Estimates for ideal, clean interfaces

Within ML-estimated r2SCAN+rVV10, P4<sub>2</sub>/mnm iridium oxide (110) grown on R-3m copper indium oxide (01-12) (remark: this method failed a lab check: work of separation) is found to have a work of separation of 2.4 J/m².
P-42<sub>1</sub>c tetrapalladium sulfide (110) grown on I4/mmm zirconium dihydride (101) was studied in ML-estimated r2SCAN+rVV10, where its work of separation equals 3.2 J/m².
Within ML-estimated r2SCAN+rVV10, Fd-3m Y2Ti2O7(110) on Fm-3m SrCl2(110) is found to have a work of separation of 0.7 J/m².
Within ML-estimated r2SCAN+rVV10, P6/mmm LaGa<sub>2</sub>(10-11) grown on I-42d copper indium diselenide (110) (remark: this method failed a lab check: work of separation) is found to have a work of separation of 1.3 J/m².
Within ML-estimated r2SCAN+rVV10, Fm-3m Ac(111) on P63/mmc Dy(0001) is found to have a work of separation of 1.7 J/m².
Pmmn Ag<sub>3</sub>Sn(100) grown on Fm-3m LaMg<sub>3</sub>(111) was studied in ML-estimated r2SCAN+rVV10, where its work of separation equals 1.9 J/m².
Within ML-estimated r2SCAN+rVV10, Pm-3m HfRu(100) grown on Pm-3m potassium magnesium fluoride (100) (remark: this method failed a lab check: work of separation) is found to have a work of separation of 0.9 J/m².
Within ML-estimated r2SCAN+rVV10, I4/mmm HfH2(101) on Fm-3m Ir(111) is found to have a work of separation of 4.1 J/m².
Fm-3m copper(111) grown on P4<sub>1</sub>2<sub>1</sub>2 Ti<sub>5</sub>Si<sub>4</sub>(101) was studied in ML-estimated r2SCAN+rVV10, where its work of separation equals 3.2 J/m².
P-3m1 silver subfluoride (01-11) grown on I-42d copper indium diselenide (101) was studied in ML-estimated r2SCAN+rVV10 (remark: this method failed a lab check: work of separation), where its work of separation equals 1.1 J/m².
P6<sub>3</sub>/mmc holmium(10-10) grown on I4/mmm titanium trialuminide (001) was studied in ML-estimated r2SCAN+rVV10, where its work of separation equals 3 J/m².
P6<sub>2</sub>22 niobium disilicide (0001) grown on Pm-3m nickel monoaluminide (111) was studied in ML-estimated r2SCAN+rVV10, where its work of separation equals 4 J/m².
P-3m1 tantalum hemicarbide (0001) grown on P6<sub>3</sub>mc cadmium sulfide (0001)B was studied in ML-estimated r2SCAN+rVV10 (remark: this method failed a lab check: work of separation), where its work of separation equals 3.2 J/m².
Fd-3m PrPt<sub>2</sub>(111) grown on I4/mmm Ba<sub>2</sub>ZrO<sub>4</sub>(110) was studied in ML-estimated r2SCAN+rVV10 (remark: this method failed a lab check: work of separation), where its work of separation equals 1.6 J/m².
Fm-3m thorium(100) grown on P6<sub>3</sub>/mmc molybdenum disulfide (0001) was studied in ML-estimated r2SCAN+rVV10 (remark: this method failed a lab check: work of separation), where its work of separation equals 1.3 J/m².
F-43m boron arsenide (110) grown on F-43m zinc sulfide (110) was studied in ML-estimated r2SCAN+rVV10, where its work of separation equals 0.6 J/m².
Pm-3m ScPt(110) grown on P6/mmm LaZn<sub>5</sub>(0001) was studied in ML-estimated r2SCAN+rVV10, where its work of separation equals 2.6 J/m².
Within ML-estimated r2SCAN+rVV10, Fm-3m silver(100) grown on P-3m1 CaZn<sub>2</sub>As<sub>2</sub>(0001) (remark: this method failed a lab check: work of separation) is found to have a work of separation of 1.3 J/m².
Within ML-estimated r2SCAN+rVV10, C2/m TaSb2(20-1) on I4/mmm In(001) is found to have a work of separation of 1.2 J/m².
Within ML-estimated r2SCAN+rVV10, R-3m bismuth(0001) grown on P6<sub>3</sub>/mmc molybdenum ditelluride (0001) (remark: this method failed a lab check: work of separation) is found to have a work of separation of 0.4 J/m².
Within ML-estimated r2SCAN+rVV10, P6<sub>3</sub>/mmc niobium gallium carbide (0001) grown on P2<sub>1</sub>/c molybdenum dioxide (10-1) is found to have a work of separation of 3.6 J/m².
Imm2 copper germanium telluride (010) grown on R3m indium monoselenide (0001) was studied in ML-estimated r2SCAN+rVV10 (remark: this method failed a lab check: work of separation), where its work of separation equals 0.2 J/m².
Within ML-estimated r2SCAN+rVV10, R-3m Bi<sub>2</sub>Te<sub>2</sub>S(0001) grown on Fm-3m lead selenide (100) is found to have a work of separation of 0.3 J/m².
C2/c niobium pentoxide (111) grown on F-43m beryllium selenide (110) was studied in ML-estimated r2SCAN+rVV10, where its work of separation equals 0.6 J/m².
Within ML-estimated r2SCAN+rVV10, Cmcm BaPd(010) grown on R-3m bismuth telluride (0001) (remark: this method failed a lab check: work of separation) is found to have a work of separation of 1 J/m².
Within ML-estimated r2SCAN+rVV10, Pnnm platinum digermanide (110) grown on P-3m1 barium magnesium niobate (01-11) (remark: this method failed a lab check: work of separation) is found to have a work of separation of 1 J/m².
Within ML-estimated r2SCAN+rVV10, P6<sub>3</sub>/mmc Pm(0001) grown on Pm-3m ThRh<sub>3</sub>(111) is found to have a work of separation of 3.3 J/m².
P-6m2 tungsten carbide (10-10) grown on I-42d copper gallium diselenide (110) was studied in ML-estimated r2SCAN+rVV10 (remark: this method failed a lab check: work of separation), where its work of separation equals 1.1 J/m².
Within ML-estimated r2SCAN+rVV10, Pm-3m LaPb<sub>3</sub>(110) grown on R-3 Mo<sub>3</sub>Te<sub>4</sub>(10-11) is found to have a work of separation of 1.3 J/m².
Within ML-estimated r2SCAN+rVV10, P63/mmc V2AlC(0001) on P42/mnm MoO2(101) is found to have a work of separation of 4.3 J/m².
Within ML-estimated r2SCAN+rVV10, P4<sub>2</sub>/mnm magnesium antimonate (001) grown on I4/mmm Ca<sub>4</sub>Sb<sub>2</sub>O(001) is found to have a work of separation of 2.5 J/m².
Within ML-estimated r2SCAN+rVV10, F-43m YPtSb(110) on C2/c Nb2O5(001) is found to have a work of separation of 1.5 J/m².